formula & symmetry & method & result \\
\hline
junction between Al0.375Ga0.625As and Cd0.0625Mg0.9375Se, pseudomorphic on InP(110) & - & ML-HSE06 + SOC & predicted first layer's gap 1.00 eV \\
YV2O4 & C2, monoclinic & ML-r2SCAN+U & largest spin moment within a sphere 1.86 μB \\
Y4InGa10Si3 & Pmmn, orthorhombic & ML-DFT (r2SCAN) & resistivity times mean free path along worst axis 43.4 ×10⁻¹⁶ Ω m² \\
Mg6Zn5Fe3Ag5 & Immm, orthorhombic & ML-DFT (r2SCAN) & highest plasma frequency 4.60 eV \\
NiNbSbO6 & P-1 & ML-DFT (r2SCAN) & electron polaron binding 209 meV \\
Ba2Ag4Zn3In & P-3m1, trigonal & ML-DFT (r2SCAN) & elastic constant (C11) 69 GPa \\
Cs2Tl2Sn3PbF14 & P1, triclinic & ML-r2SCAN + SOC & conduction spin splitting 57.8 meV \\
Ba2CaO2Cl2 & Cmce, orthorhombic & ML-DFT (r2SCAN) & cohesive energy 5.01 eV/atom \\
Co2PdAl8 & Pmmn & ML-DFT (r2SCAN) & reflectance (633 nm) 50.9 % \\
orthorhombic CuTe(001) on a CsCl-type TlCl(100) substrate & - & ML-r2SCAN+rVV10 & shortest distance across 3.70 Å \\
Na3CaTl3Te4S & P-6m2, hexagonal & ML-r2SCAN+rVV10 & volume 30.4 Å³/atom \\
La6InSi2 & Immm, orthorhombic & ML-DFT (r2SCAN) & Debye temperature 202 K \\